Estimated by a model fitted to DFT

compound & symmetry & system & method & remark & result \\
\hline
SiC & P63mc & As migration by the vacancy mechanism, 4H, on Si's site, paired with a vacancy of Si, charge +2 & ML-estimated r²SCAN & - & migration barrier 5.77 eV \\
β-Ga2O3 & C2/m & Ca on Ga's site next to Sb on Ga's site & ML-HSE & shallow levels aren't counted & (+1/−1) defect level above the top of the valence band 3.78 eV \\
theta-Al2O3 & - & Sr_{Al}–F_{O} pair & ML-HSE & shallow levels aren't counted & (0/−2) defect level above the top of the valence band 6.31 eV \\
monoclinic HfO2 & - & Ni_{i}–B_{Hf} pair & estimated HSE & - & binding energy Eb for (B_{Hf}–Ni_{i}) (q = +1) from B_{Hf} (q = -1) + Ni_{i} (q = +2) (isolated defects minus complex) 2.14 eV \\
TeZn & - & Sr_{Zn}–Re_{Zn} pair & surrogate HSE & - & binding energy Eb for (Re_{Zn}–Sr_{Zn}) (q = -1) from Re_{Zn} (q = -1) + Sr_{Zn} (q = 0) (isolated defects minus complex) 0.08 eV \\
rutile O2Sn & P42/mnm & V_{Sn}–Si_{O} pair & ML-estimated HSE & - & binding energy Eb for (Si_{O}–V_{Sn}) (q = 0) from Si_{O} (q = +1) + V_{Sn} (q = -1) (isolated defects minus complex) 7.51 eV \\
wurtzite AlN & P63mc & vacancy of N next to interstitial Cr & surrogate HSE & - & binding energy Eb for Fermi level in the middle of the gap (isolated defects minus complex) 1 eV \\
monoclinic O2Zr & - & Na interstitial migration, charge state +1 & surrogate HSE & - & migration barrier 2.28 eV \\
monoclinic ordered Hf0.5Zr0.5O2 & Pc & W_{Hf}–Mn_{Zr} pair, modeled as an ordered alloy & surrogate HSE & - & binding energy Eb for (Mn_{Zr}–W_{Hf}) (q = +4) from Mn_{Zr} (q = +2) + W_{Hf} (q = +2) (isolated defects minus complex) -0.31 eV \\
tungstenite (S2W) & P63/mmc & Nb_{W}–Li_{W} pair & ML-HSE & shallow levels aren't counted & (0/−1) defect level above the top of the valence band 0.15 eV \\
GaN & - & Cr_{i}–Re_{Ga} pair & ML-predicted HSE & shallow levels aren't counted & (0/−1) defect level above the top of the valence band 3.08 eV \\
Si & - & Na_{i}–Cr_{i} pair & ML-estimated HSE & - & binding energy Eb for Fermi level at the conduction band minimum (isolated defects minus complex) 0.3 eV \\
MgO & - & defect pair of interstitial vanadium and Al on the Mg site & ML-estimated HSE & shallow levels aren't counted & (+2/+1) defect level above the top of the valence band 5.04 eV \\
cubic diamond (C) & - & Fe_{i}–Be_{C} pair & surrogate HSE & - & binding energy Eb for (Be_{C}–Fe_{i}) (q = 0) from Be_{C} (q = -1) + Fe_{i} (q = +1) (isolated defects minus complex) 4.21 eV \\
OZn & - & Mg_{Zn}–Cd_{Zn} pair & estimated HSE & shallow levels aren't counted & (+1/0) defect level above the top of the valence band 0.3 eV \\
zircon-type HfO4Si & - & Zr_{Si}–N_{O} pair & ML-estimated HSE & - & binding energy Eb for (N_{O}–Zr_{Si}) (q = +2) from N_{O} (q = +2) + Zr_{Si} (q = 0) (isolated defects minus complex) 0.62 eV \\
beta-N4Si3 & - & S_{N}–As_{Si} pair & ML-estimated HSE & - & binding energy Eb for (As_{Si}–S_{N}) (q = 0) from As_{Si} (q = -1) + S_{N} (q = +1) (isolated defects minus complex) 1.99 eV \\
A-La2O3 & - & Sc_{La}–Ag_{La} pair & ML-predicted HSE & shallow levels aren't counted & (0/−2) defect level above the top of the valence band 1.3 eV \\
rhombohedral LiO3Ta & - & Re interstitial migration, charge state +3 & surrogate r²SCAN & - & migration barrier 2.2 eV \\
InP & - & Te_{P}–O_{P} pair & ML-estimated HSE & shallow levels aren't counted & (+2/+1) defect level above the top of the valence band 0.85 eV \\
BeO & P63mc & Ti migration by the interstitial mechanism, wurtzite, charge +2 & surrogate r²SCAN & - & migration barrier 1.25 eV \\
garnet Al5O12Y3 & - & As interstitial migration, charge state +1 & ML-predicted r²SCAN & - & migration barrier 0.84 eV \\
Ge & - & Sn_{Ge}–Ag_{Ge} pair & ML-predicted HSE & - & binding energy Eb for (Ag_{Ge}–Sn_{Ge}) (q = -1) from Ag_{Ge} (q = -1) + Sn_{Ge} (q = 0) (isolated defects minus complex) 0.17 eV \\
h-BN & P63/mmc & Sb on B's site next to Se on N's site & estimated HSE & - & binding energy Eb for (Sb_{B}–Se_{N}) (q = 0) from Sb_{B} (q = 0) + Se_{N} (q = 0) (isolated defects minus complex) 2.27 eV \\